Output of a DFT surrogate for materials that may not exist (not first-principles results).

With ML-r2SCAN with HSE06 band edges, we obtain for TiRe on GaN(000-1) (remark: this method failed a lab check) a φ_Bn of 0.89 eV.